Machine-learning estimates for real and hypothetical materials (not first-principles results)

GaRuW2 (#216) | ML-r2SCAN meta-GGA | spin polarization P at the Fermi energy: 6 %
Pt3Rh2V3 (#47) | ML-r2SCAN meta-GGA | spin polarization P at the Fermi energy: 18 %